Surrogate-model predictions for real and hypothetical materials (not calculations).

* I4mm BaSrTi2O6(110) [perovskite (100)] on F-43m ZnTe(110): ML-r2SCAN+rVV10 with HSE06 band edges valence band offset (BaSrTi2O6 relative to ZnTe) -2.41 eV
* fcc In, dilute-limit Ru incorporation: ML-DFT (r2SCAN) solution enthalpy referenced to the pure solute element 1.16 eV
* Cs2P3(111) on TiRu(110): ML-r2SCAN+rVV10 (remark: this method failed a lab check) work of interfacial separation 1.40 J m⁻²
* Ag(100) on SrTiO3(110): ML-r2SCAN+rVV10 (remark: this method failed a lab check) work of interfacial separation 0.79 J m⁻²
* CrCu3Cl2F6 [C2/m, No. 12]: ML-r2SCAN+U bare plasma frequency ω_pl 0.91 eV
* MoP/GaN(0001) stack: ML-DFT (r2SCAN) interfacial energy 1.40 J m⁻²
* HgBa2F5 [Cm], (111) surface: ML-r2SCAN+rVV10 surface energy σ 0.45 J m⁻²
* Cs2CuO3 [Cmcm]: ML-DFT (r2SCAN) predicted band gap 0.56 eV
* HgCdO2(11-1)/WSe2(0001) heterojunction: ML-r2SCAN+rVV10 with HSE06 band edges valence band offset (HgCdO2 relative to WSe2) -0.81 eV
* FeNiSb5Pd6Pt [C2/m, No. 12], neutral vacancy on the Pt sublattice, Pt-rich: ML-DFT (r2SCAN) E_f 0.98 eV
* Ag2GaAlSe4 [I-4], Br on Se's site, in the growth that favours it most: ML-r2SCAN with HSE06 band edges (remark: further charges may be stable) defect formation energy E^f for a mid-gap Fermi level 0.87 eV
* HfNb4Sb3Se16 [P21/c]: ML-r2SCAN+rVV10 shear modulus μ 19.1 GPa